Surrogate-model predictions

At the ML-r2SCAN+rVV10 level, Mo2B(101) (I4/mcm) on a MnPt(001) (P4/mmm) substrate shows a work of separation per unit area of 4.55 J/m².

At the ML-r2SCAN+rVV10 level, Fm-3m Cu(111) on Pnma NiGe(001) shows a work of separation per unit area of 2.67 J/m².

According to ML-r2SCAN+rVV10, RbIO3(11-20) (R3m) on a HgCdTe2(112) (P-4m2) [zincblende (110)] substrate has a work of separation per unit area of 0.44 J/m².

According to ML-r2SCAN+rVV10, Cu(111) on Re-ended ReB2(0001) (rhenium diboride structure) (remark: this method has passed no lab check, and failed one on pairs that react) has an interface separation energy of 4.06 J/m².

At the ML-r2SCAN+rVV10 level, NiMnSb(111) (F-43m) on a PtSb(10-10) (P63/mmc) substrate shows a work of separation per unit area of 2.26 J/m².

According to ML-r2SCAN+rVV10, PbS(100) (Fm-3m) on a LaYO3(001) (Pnma) substrate has a work of separation per unit area of 0.93 J/m².

At the ML-r2SCAN+rVV10 level, ZnTe(100) (F-43m) on a LiAlSi(110) (F-43m) substrate shows a work of separation per unit area of 0.68 J/m².

At the ML-r2SCAN+rVV10 level, RuO2(100) (P42/mnm) on a Cr3C(011) (Pnma) substrate shows a work of separation per unit area of 4.93 J/m².

According to ML-r2SCAN+rVV10, TiAl3(001) (I4/mmm) on a Ni(111) (Fm-3m) substrate has a work of separation per unit area of 4.45 J/m².

According to ML-r2SCAN+rVV10, NdTe(100) (Fm-3m) on a BiSe2(100) (C2/m) substrate (remark: this method failed a lab check: work of separation) has a work of separation per unit area of 1.18 J/m².

At the ML-r2SCAN+rVV10 level, BaPd(010) (Cmcm) on a Sc2C(01-11) (P-3m1) substrate shows a work of separation per unit area of 1.03 J/m².

At the ML-r2SCAN+rVV10 level, Pnnm PtGe2(110) on Pna21 BiInO3(100) (remark: this method failed a lab check: work of separation) shows a work of separation per unit area of 1.21 J/m².

According to ML-r2SCAN+rVV10, Pa-3 PdAs2(111) on P-3m1 Ge2Sb2Te5(0001) (remark: this method failed a lab check: work of separation) has a work of separation per unit area of 0.84 J/m².

According to ML-r2SCAN+rVV10, the AlN(10−10) (wurtzite type)/CuZn(110) interface (remark: this method failed its lab check) has an interface separation energy of 1.87 J/m².

According to ML-r2SCAN+rVV10, CoAl(110) on BaO(001) (rock salt structure) (remark: this method failed a lab check: a work of adhesion's change between two substrates) has an interface separation energy of 0.7 J/m².

According to ML-r2SCAN+rVV10, Na2PtO2(011) (Immm) on a B(01-12) (R-3m) substrate has a work of separation per unit area of 2.66 J/m².

At the ML-r2SCAN+rVV10 level, Cmcm FeAl6(111) on Pnma Ni2Si(100) shows a work of separation per unit area of 3.81 J/m².

According to ML-r2SCAN+rVV10, R32 Ni3Se2(10-11) on Pnma SrSnO3(010) (remark: this method failed a lab check: work of separation) has a work of separation per unit area of 0.91 J/m².

According to ML-r2SCAN+rVV10, Li(110) on TiAl-ended Ti3AlN(111) (antiperovskite structure) (remark: this method has passed no lab check, and failed one on pairs that react) has an interface separation energy of 1.85 J/m².

At the ML-r2SCAN+rVV10 level, the Ti-terminated CaTiO3(010) (orthorhombic perovskite type)/K(110) interface (remark: this method failed a lab check: a work of adhesion's change between two substrates) shows an interface separation energy of 0.99 J/m².

At the ML-r2SCAN+rVV10 level, YCu5(11-21) (P6/mmm) on a HfB2(10-11) (P6/mmm) substrate shows a work of separation per unit area of 3.43 J/m².

According to ML-r2SCAN+rVV10, MnPt(001) (P4/mmm) on an AuZn(111) (Pm-3m) substrate has a work of separation per unit area of 3.1 J/m².

According to ML-r2SCAN+rVV10, P63/mmc TaS2(0001) on F-43m ZnSe(100) (remark: this method failed a lab check: work of separation) has a work of separation per unit area of 0.42 J/m².

According to ML-r2SCAN+rVV10, NaInSe2(10-14) (R-3m) on a Nb2Se9(001) (P-1) substrate has a work of separation per unit area of 0.22 J/m².

At the ML-r2SCAN+rVV10 level, BaAg5(0001) (P6/mmm) on a V2C(110) (Pbcn) substrate shows a work of separation per unit area of 2.79 J/m².

According to ML-r2SCAN+rVV10, TiB(001) (Pnma) on a HfSe3(10-1) (P21/m) substrate (remark: this method failed a lab check: work of separation) has a work of separation per unit area of 2.8 J/m².

At the ML-r2SCAN+rVV10 level, CoGa(110) (Pm-3m) on an YAg(110) (Pm-3m) substrate shows a work of separation per unit area of 2.84 J/m².

According to ML-r2SCAN+rVV10, RhSi(110) (P213) on a Nb3B4(001) (Immm) substrate has a work of separation per unit area of 4.07 J/m².

At the ML-r2SCAN+rVV10 level, Cu2GeTe3(101) (Imm2) on an Ir4Si5(100) (P21/m) substrate shows a work of separation per unit area of 1.66 J/m².

At the ML-r2SCAN+rVV10 level, Fm-3m Pd(111) on P63/mmc YSF(0001) (remark: this method failed a lab check: work of separation) shows a work of separation per unit area of 0.62 J/m².

At the ML-r2SCAN+rVV10 level, GdScO3(001) (Pnma) on a Sb2S3(100) (Pnma) substrate shows a work of separation per unit area of 0.6 J/m².

At the ML-r2SCAN+rVV10 level, TiO(20-1) (C2/m) on a Bi3Se4(0001) (R-3m) substrate shows a work of separation per unit area of 2.25 J/m².